In$_{0.1875}$Al$_{0.75}$Ga$_{0.0625}$As/Al$_{0.1875}$Ga$_{0.8125}$As$_{0.9375}$Sb$_{0.0625}$ interface (substrate: AlAs$_{0.5}$Sb$_{0.5}$(001)) | ML-HSE06+SOC | estimated band gap E$_g$ of In$_{0.1875}$Al$_{0.75}$Ga$_{0.0625}$As 1.7 eV
HP-ErAgSn | ML-r²SCAN | wavelength of the dip in R(λ) 593 nm